# A fitted model's guesses for known or invented materials (not simulated directly)

Q: What does ML-r²SCAN give for a CoIr4(01-18) slab [R-3m]?
A: The surface energy per unit area is 2.67 J m-2.

Q: What does ML-r²SCAN give for the PtAl2/ZnO(10-10) interface?
A: The interface energy per unit area is -1.82 J m-2.

Task: estimate the ML-r²SCAN result for VAlP [P-62m].
Answer: shear modulus 84 GPa

Task: estimate the ML-r²SCAN result for Bi3NbO9Zr [Pbcn] (temp. 300 K).
Answer: monoisotopic lattice thermal conductivity 1.37 W m-1 K-1